Values estimated by a neural network for possibly hypothetical materials.

Q: What does ML-r²SCAN with HSE06's shift give for amorphous La0.75Si0.25O0.65N0.65 (remark: a learned potential made the glass; this method failed a lab check)?
A: The estimated Tauc-plot optical bandgap is 3.1 eV.

Task: estimate the ML-r²SCAN+rVV10 result for amorphous Ge19S48Se33 (remark: a learned potential made the glass).
Answer: E_form -0.1 eV per atom

Task: estimate the ML-r²SCAN, quasi-harmonic to first order result for OsZr3Ge4 (space group Pmmm, #47).
Answer: average linear CTE at room temperature (r2SCAN) 9 ppm/°C

Task: estimate the ML-r2SCAN result for crystalline TaZrN2 on amorphous HfO2 (remark: a learned potential made the glass; this method failed a lab check).
Answer: eWF 4.3 eV

Task: estimate the ML-HSE06 result for C17H10N2O4 (space group P-1).
Answer: estimated energy band gap 2.8 eV

Q: What does ML-r²SCAN+rVV10 give for the (100) surface of CoTa4Te4 (space group Pbam)?
A: The electron work function is 4.7 eV.

Task: estimate the ML-r²SCAN+rVV10 result for Sb2Si (space group I4/mcm, #140).
Answer: G 29 GPa

Q: What does ML-r2SCAN give for a (2-1-12) slab of Bi2Ti18U6Zr4P27 (space group P-31m, #162)?
A: The electron work function is 4.0 eV.

Task: estimate the ML-HSE06+SOC result for the AlxGa1−xSb (x = 0.125)/InxGa1−xAs (x = 0.4375) heterojunction on GaAs(001) (remark: this method failed a lab check).
Answer: barrier height for electrons going from Al0.125Ga0.875Sb to In0.4375Ga0.5625As -0.5 eV

Q: What does ML-r2SCAN give for a solid solution of cobalt in titanium at a temperature of 900 K?
A: The free energy of solute segregation to grain boundaries is -0.7 eV.

Task: estimate the ML-RPBE result for a (1110) slab of ZnPtCoHf (space group I-4m2, #119).
Answer: E_ads(O) from RPBE -1.3 eV

Task: estimate the ML-r²SCAN+rVV10 result for amorphous SiO2-TeO2-BaO (molar ratio 65:22:13) (remark: a learned potential made the glass).
Answer: material density 3.5 g cm⁻³

Task: estimate the ML-r²SCAN+rVV10 result for a film of trigonal La2O3(0001) on YCrO3(110) (remark: this method failed a lab check).
Answer: work of separation 1.9 J m-2

Q: What does ML-HSE06 give for Mg7Rb2KSb7At10 (space group C2/m, #12)?
A: The estimated energy band gap is 1.2 eV.

Q: What does ML-r²SCAN+rVV10 give for a (112) slab of Sn2PtNiTh2 (space group P-4m2, #115) (from the bulk band edges)?
A: The E_vac − E_VBM is 4.0 eV.

Task: estimate the ML-PBEsol result for a (211) slab of SnAlNi6 (space group P4/mmm, #123).
Answer: electron work function 4.7 eV

Q: What does ML-PBEsol give for a (100) slab of Pd2Co3S4 (space group P42/n, #86)?
A: The electron work function is 5.2 eV.

Task: estimate the ML-r²SCAN+U and HSE06 result for KLiTiF5 (space group P4/nmm).
Answer: εs 7

Q: What does ML-r2SCAN give for Al4Pt3 (space group Cc, #9)?
A: The bare plasma frequency ωpl is 3.7 eV.

Q: What does ML-r2SCAN give for GaAl4Sc3Na2B8At2 (space group I4/m, #87)?
A: The G is 48 GPa.

Q: What does ML-r²SCAN+rVV10 give for AsOI3 (space group P-1)?
A: The estimated energy band gap is 1.3 eV.

Q: What does ML-r²SCAN+rVV10 give for I41/amd Sn(100) on P63/mmc Nb4AlC3(0001) (remark: this method failed a lab check)?
A: The work of separation is 3.1 J m-2.

Q: What does ML-r²SCAN with HSE06 band edges give for aluminum on the zinc site in ZnBeGe2As4 (space group I-4, #82) (remark: further charges may be stable)?
A: The E(1+/0) - E_VBM is 1.3 eV.

Q: What does ML-r2SCAN give for largely disordered LuY on amorphous HfSiO4 (remark: a learned potential made the glass)?
A: The work of separation with slabs frozen at the interface geometry is 4.0 J m-2.